Cu1 P2 Se2 Tl3 [No. 115] by ML-r²SCAN => vibrational free energy (1000 K) -476 meV/atom
ordered CdSn₀.₅Ge₀.₅AsP [No. 2] by ML-r2SCAN+rVV10 => vibrational free energy (1000 K) -406 meV/atom
ordered Ba₁.₅Sr₁.₅TiSi₀.₅Ge₀.₅As₃ [No. 189] by ML-r2SCAN+rVV10 => vibrational free energy (1000 K) -454 meV/atom
Cu2 Y1 [No. 74] by ML-r²SCAN => vibrational free energy (1000 K) -449 meV/atom
O6 Sn1 Sr1 Te1 [No. 163] by ML-r²SCAN => vibrational free energy (1000 K) -215 meV/atom
SrGeAs2O8 [C2/c] by ML-r²SCAN => vibrational free energy (1000 K) -196 meV/atom
Ca7 Co8 F48 Li1 Sr8 [No. 14] by ML-r2SCAN+U => vibrational free energy (1000 K) -307 meV/atom
Be1 Ni1 O8 Sr6 [No. 4] by ML-r2SCAN+U => vibrational free energy (1000 K) -280 meV/atom
S3 Tc1 Y1 [No. 185] by ML-r2SCAN+U => vibrational free energy (1000 K) -315 meV/atom
As1 Bi1 Se1 [No. 62] by ML-r²SCAN => vibrational free energy (1000 K) -502 meV/atom
La1 Sb3 Se6 [No. 11] by ML-r2SCAN+rVV10 => vibrational free energy (1000 K) -496 meV/atom
Ba4 Co4 O23 Ta6 [No. 164] by ML-r2SCAN+U => vibrational free energy (1000 K) -251 meV/atom
As1 Mg1 Rb1 [No. 71] by ML-r²SCAN => vibrational free energy (1000 K) -449 meV/atom
Co6 Ir5 Zr6 [No. 8] by ML-r²SCAN => vibrational free energy (1000 K) -403 meV/atom
F6 La1 Na1 Rb2 [No. 225] by ML-r²SCAN => vibrational free energy (1000 K) -433 meV/atom
Bi1 K1 Se2 [No. 166] by ML-r2SCAN+rVV10 => vibrational free energy (1000 K) -511 meV/atom
Pt2AlCrO8 [Cmmm] by ML-r²SCAN => vibrational free energy (1000 K) -151 meV/atom
Ag2 Cd1 S1 Sn1 Te3 [No. 8] by ML-r2SCAN+rVV10 => vibrational free energy (1000 K) -529 meV/atom
SiLaC(PO4)3 [P21] by ML-r2SCAN+U => vibrational free energy (1000 K) -129 meV/atom
Si5SnTeAsIr [C2] by ML-r²SCAN => vibrational free energy (1000 K) -323 meV/atom
Mn6CdZnO8 [P4/mmm] by ML-r²SCAN => vibrational free energy (1000 K) -277 meV/atom
As1 Ca1 P1 Sn1 [No. 24] by ML-r2SCAN+rVV10 => vibrational free energy (1000 K) -411 meV/atom
C₅H₅ClVBr₂O₃ [No. 15] by ML-r2SCAN+rVV10 => vibrational free energy (1000 K) -62 meV/atom
Bi1 S6 Sb3 [No. 42] by ML-r2SCAN+rVV10 => vibrational free energy (1000 K) -432 meV/atom
AgHgSCl [Pbam] by ML-r²SCAN => vibrational free energy (1000 K) -522 meV/atom
Ca1 Cr2 Se4 [No. 10] by ML-r²SCAN => vibrational free energy (1000 K) -383 meV/atom
B1 Ga1 Hf3 O11 Sn1 [No. 9] by ML-r²SCAN => vibrational free energy (1000 K) -182 meV/atom
Ho1 O4 Sb1 [No. 2] by ML-r²SCAN => vibrational free energy (1000 K) -212 meV/atom
Lu3 O14 Sn1 Sr7 [No. 173] by ML-r²SCAN => vibrational free energy (1000 K) -299 meV/atom
Ca1 Ir1 O4 [No. 4] by ML-r²SCAN => vibrational free energy (1000 K) -215 meV/atom
ordered RaTe₀.₃₇₅Se₀.₂₅S₀.₃₇₅ [No. 65] by ML-r²SCAN => vibrational free energy (1000 K) -559 meV/atom
Cu3 Ta1 [No. 139] by ML-r²SCAN => vibrational free energy (1000 K) -394 meV/atom